Estimates for ideal, clean interfaces

[ML-estimated r2SCAN+rVV10] HgIn(112̄0) [R3̄m] on top of Na₃OCl(110) [Pm3̄m] (remark: this method failed a lab check: work of separation): work of separation per unit area = 0.86 J m-2
[ML-estimated r2SCAN+rVV10] PdCu₃(100) [Pm3̄m] on top of Ti(101̄0) [P6₃/mmc]: work of separation per unit area = 4.22 J m-2